Formula, Symmetry, System, Functional, Remark, Result
La50Ti2Si9Ni3Ir6, P4mm, -, ML-r²SCAN, -, shear modulus 20 GPa
In0.125Al0.0625Ga0.8125As/AlxGa1−xAs (x = 0.6875) heterostructure (substrate: In0.125Al0.875As(110)), -, -, ML-HSE06+SOC, this method failed a lab check, hole barrier from the first layer into the second 0.3 eV
Er1 Os3 Si2(11-20) slab, P63/mmc, -, ML-r²SCAN, -, adsorption energy of N by r2SCAN -1.3 eV
Ge1 O4 Sr2, P42/mbc, -, ML-HSE, -, estimated band gap 4.8 eV
Ga2 Nd2 O7 Sr1(010) slab, Cmcm, from the bulk band edges, ML-HSE, 4f levels left out, ionization energy 5.6 eV
In1 S2 Sn1 V3, R-3m, -, ML-r²SCAN, without LO-TO splitting, highest zone-center phonon 408 cm⁻¹
CuIn2Al2F15, P21/c, -, ML-HSE, -, estimated band gap 3.7 eV
Cu10 S13 Te4, Cm, "Mg_Cu, in the growth limit that most favours this defect", ML-r2SCAN with HSE06 band edges, further charges may be stable, formation energy with Fermi level in mid gap 0.7 eV
Sc2V2Cu5Ge4C4, P-4m2, (112) surface, an ML model of the study of adsorption in HSE06 (starting from r2SCAN's structures), -, adsorption energy of O by HSE06 -0.9 eV
K1 O5 Tl3 U1(11-1) slab, Cm, -, ML-r²SCAN, -, ionization energy 4.6 eV
Mo(110) on MoO3(100), -, -, ML-r2SCAN+rVV10 with HSE06 band edges, -, electron barrier 0.3 eV
C2 N1 Re2 Ti2, P-3m1, "Va_N[0], nitrogen chemical potential at its upper limit", ML-r²SCAN, -, formation energy 2.0 eV